| crystal | symmetry | method | E_vac − E_F [eV] |
|---|---|---|---|
| Hf1 Ti2(11-22) slab | No. 191 | ML-DFT (LDA) | 3.87 |
| Al1 Ni7 P2 Sb2(107) slab | No. 139 | ML-DFT (PBEsol) | 4.74 |